Estimates only: a machine-learned model predicted what each named method would give, and no value below is a calculation or measurement. Some random noise has been added.

Result for an extra boron atom on the monolayer and the vanadium adatom in adjacent positions in the single-layer MoSe2 lattice, ML-predicted DFT-HSE06 level, defect binding energy (pair and separate parts all uncharged, positive means bound): about 1.6 eV.
Q: What is the ML-predicted DFT-r2SCAN impurity-modified work of separation for Au(111) deposited over boron impurities at 1.1e15 cm⁻² on rutile-type RuO2(101) (remark: not checked against measurements)? A: 1.3 J/m2.
For reference, the ML-predicted DFT-r2SCAN segregation energy (energy change on moving the dopant from inside the semiconductor to its most stable interface site) for a substitutional magnesium atom at the interface of Pd on SiGe(110) (remark: an idealized interface) is -2.7 eV.
In ML-predicted DFT-HSE06, the E_bind (neutral defects, energy released on pairing) associated with Ru on Si's site next to interstitial Sc in zinc-blende SiGe (F-43m, an ordered alloy) is 1.9 eV.
For reference, the ML-predicted DFT-r2SCAN separation energy per unit area (after relaxation, impurity kept on the side that minimizes the energy) for Au(111) on Ta-terminated ε-Fe2N-type Ta2N(0001) with 5.2 atoms/nm² of sulfur where the two meet (remark: not checked against measurements) is 0.67 J/m2.
ML-predicted DFT-HSE06 predicts the binding energy (positive = bound) for neutral pair from neutral constituents for a Ti$_{Si}$-N$_{Si}$ pair in Si to be 2.2 eV.
System: a substitutional Br impurity at the O site next to an interstitial Pt atom (Br_O–Pt_i) in quartz (SiO2) (#154); functional: ML-predicted DFT-HSE06; E_bind (positive means attraction) for neutral pair from neutral constituents: 1.7 eV.
